Estimated by a model fitted to DFT

o-hafnia (space group No. 29), complex formed by Na in an interstitial position and a substitutional Ba impurity at the Hf site by estimated hybrid DFT (HSE06) (remark: shallow levels aren't counted) => transition level (-3/-1) above E_v 5.77 eV
cubic cadmium telluride, complex formed by a substitutional O impurity at the Te site and a substitutional Ga impurity at the Cd site by surrogate hybrid DFT (HSE06) => pair binding energy for Fermi level at the valence band maximum (isolated defects minus complex) 0.03 eV
hexagonal boron nitride, complex formed by a substitutional Zn impurity at the B site and a substitutional Al impurity at the B site by ML-hybrid DFT (HSE06) (remark: shallow levels aren't counted) => acceptor level (-1/0) above E_v 1.88 eV
zinc-blende InP (space group F-43m), As on In's site next to interstitial Co by ML-hybrid DFT (HSE06) => pair binding energy for neutral pair from neutral constituents (isolated defects minus complex) 0.55 eV
periclase (magnesium oxide), complex formed by a substitutional C impurity at the Mg site and a substitutional B impurity at the Mg site by surrogate hybrid DFT (HSE06) (remark: shallow levels aren't counted) => double acceptor level (-2/-1) above E_v 5.32 eV
zinc blende SiGe, complex formed by a substitutional S impurity at the Ge site and a substitutional Ga impurity at the Si site, atomically ordered alloy by surrogate hybrid DFT (HSE06) => pair binding energy for Ga_Si^-1 + S_Ge^+1 -> (Ga_Si–S_Ge)^0 (isolated defects minus complex) 0.86 eV
alpha-quartz germania (space group No. 152), complex formed by a substitutional Ti impurity at the Ge site and a substitutional I impurity at the O site by estimated hybrid DFT (HSE06) (remark: shallow levels aren't counted) => double donor level (+1/+2) below E_c 4.61 eV
IGZO (space group No. 10), complex formed by a substitutional Sc impurity at the Zn site and a substitutional Ge impurity at the Ga site, atomically ordered alloy by ML-estimated hybrid DFT (HSE06) => pair binding energy for neutral pair from neutral constituents (isolated defects minus complex) -0.27 eV